A fitted model's guesses for materials that may not exist (not first-principles results).

compound	symmetry	case	method	remark	result
tetragonal Au1 B1 Ir2 Yb1	P4mm	-	ML-r²SCAN	-	ΔEf -0.55 eV/atom
K4CdZn	I422	(100) surface	ML-GGA-PBEsol	-	surface energy σ 0.16 J/m^2
interface of InAs with In0.0625Al0.625Ga0.3125Sb, strained to InP (001)	-	-	ML-HSE06 with spin–orbit coupling	this method failed a lab check	valence band offset of InAs with respect to In0.0625Al0.625Ga0.3125Sb -0.51 eV
Ir2P(100) with a CaF2(110) overlayer, coincidence cell 2	-	-	ML-r²SCAN+rVV10	this method failed a lab check	work per unit area to separate the interface into two free surfaces 1.08 J/m^2
CaPtGe2	Cmcm	-	ML-r²SCAN	-	estimated E_gap 0.00 eV
monoclinic Hg1 Mg2 Te3	Cc	-	ML-r²SCAN+rVV10	-	κL (avg., isotopically pure, 300 K, r2SCAN-BTE) 1.18 W m-1 K-1
amorphous (Y2O3)0.347(Al2O3)0.306(HfO2)0.347	-	-	ML-r²SCAN with HSE06's shift	a learned potential made the glass; this method failed a lab check	estimated Eg (Tauc) 5.70 eV
NdAlO3(10-14)/BaMg2Bi2(10-11) stack	-	-	ML-r²SCAN+rVV10 with HSE06 band edges	4f levels left out	valence band offset of NdAlO3 with respect to BaMg2Bi2 -4.53 eV
rhombohedral K1 Ni2 Se3	R-3m	-	ML-r²SCAN+rVV10	-	mh 2.09 m0
KAlP	C2/m	-	ML-r²SCAN	-	mh 0.81 m0
cubic ordered Ge0.125Si0.875	P-43m	Ga_Ge center	ML-HSE	further charges may be stable	trap level Et − Ev (0/1-) 0.04 eV
amorphous As46Sb6Te48	-	-	an ML model of a learned potential	-	density ρ 5.43 g cm⁻³
orthorhombic Au2 Co5 Ti1	Pbam	-	ML-r²SCAN	-	unscreened plasma frequency 3.67 eV
Ge(111) with a ScNiGa2 overlayer	-	-	ML-r²SCAN with HSE06 band edges	this method failed a lab check	n-type Schottky barrier 0.38 eV
rhombohedral Bi2 Cd1 O6 Pb1	R3	-	ML-r²SCAN	-	direction-averaged coefficient of linear thermal expansion (CLTE) at 300 K 9.4 10⁻⁶/K
monolayer Bi2Te3 on a TaS2 electrode	-	-	ML-r²SCAN+rVV10 with HSE06 band edges	this method failed a lab check	n-type Schottky barrier 0.51 eV
triclinic Ga1 Pt2 Zr1	P-1	-	ML-r²SCAN	-	bulk modulus B0 180 GPa
interface of CdSe with Zn0.5Mg0.5Se0.6875Te0.3125, strained to InSb (001)	-	-	ML-HSE06 with spin–orbit coupling	this method failed a lab check	conduction band offset of Zn0.5Mg0.5Se0.6875Te0.3125 with respect to CdSe 0.77 eV
trigonal ordered MoS1.5Se0.5	P3m1	-	ML-r²SCAN	-	electronic part of the relative permittivity at the r²SCAN level 12.2
monoclinic Ca2 O12 Re2 Tl1 V1	C2/c	(010) face	ML-r²SCAN	-	VBM depth below vacuum 6.90 eV
ZnO(10-10) with a RuB2(100) overlayer	-	-	ML-r²SCAN+rVV10	this method failed a lab check	work per unit area to separate the interface into two free surfaces 2.07 J/m^2
amorphous (TiO2)0.82(TeO2)0.18	-	-	ML-r²SCAN+rVV10	a learned potential made the glass	energy of formation ΔEf -2.89 eV/atom
amorphous SiO2–HfO2 dielectric stack whose Sc–Lu–O interlayer contains 10.9×10¹⁴ cations per square centimetre (50% Sc and 50% Lu)	-	-	ML-r²SCAN	a learned potential made the glass; this method failed a lab check; the HfO2 is largely crystalline	threshold-voltage change (ΔVTH) -0.183 V
HfTaN	P3m1	-	ML-r²SCAN	-	bulk modulus B0 246 GPa